In place of calculations or measurements, all entries below give a machine-learned model's estimate of what the named method would yield. Some random noise has been added.

With the ML-r2SCAN functional, the energy of segregation (dopant at the optimal interface site minus dopant in the semiconductor) for substitutional Ga at the boundary between Ge(111) and a film of Cr3Ge (remark: an idealized interface) works out to about -0.6 eV.
The ML-r2SCAN number for the dopant segregation energy (positive if the dopant prefers the semiconductor interior to every interface site) of a substitutional Se atom at the interface between Mo2B (relaxed from COD 1511240) and Si(001) (remark: an idealized interface) is -1.8 eV.
The ML-r2SCAN prediction for the best-site segregation energy (interface minus semiconductor interior) of Ga on the Si sublattice at the interface of Si(110) with an overlayer of ErSi (remark: an idealized interface) is -0.8 eV.
Q: What is the ML-r2SCAN dopant segregation energy for an interface between amorphous La0.8Si0.2O1.6 and Si(001) containing an interstitial Au atom (remark: an idealized interface; a learned potential made the glass)? A: -1.5 eV.
The predicted segregation energy per dopant atom for an interface between WNi4 and Si(111) containing Al on a host lattice site (remark: an idealized interface), using ML-r2SCAN, is -1.38 eV.
The ML-r2SCAN number for the minimum segregation energy (interface minus semiconductor interior, at the most favourable site) of an interstitial S atom at the interface of amorphous Sc0.8Y0.2O1.5 on Si(001) (remark: an idealized interface; a learned potential made the glass) is -2.52 eV.
Result for the Mn_i defect located at the Ge(001)/RhSi boundary (remark: an idealized interface), ML-r2SCAN level, bulk-to-interface segregation energy: -2.1 eV.
We consider Au (fcc) on Ge(001) with substitutional Se on the Ge site at the interface (remark: an idealized interface), for which the ML-r2SCAN dopant segregation energy (positive if the dopant prefers the semiconductor interior to every interface site) is -1.7 eV.
Property: segregation energy per atom (most stable interface position minus a position inside the semiconductor); system: the Lu3Si5/Ge(001) heterointerface hosting Mg at a site normally held by Ge (remark: an idealized interface); ML-r2SCAN value: about -1.9 eV.
In this work, the interface segregation energy for an interface between GdSi2 and Ge(111) containing a substitutional P atom (remark: an idealized interface) at the ML-r2SCAN level is about -1.2 eV.
The ML-r2SCAN data give the interface segregation energy (lowest-energy interface site minus semiconductor bulk site) for an interface between MoNi4 and Si(111) containing a single Pd interstitial (remark: an idealized interface) as about -1.4 eV.
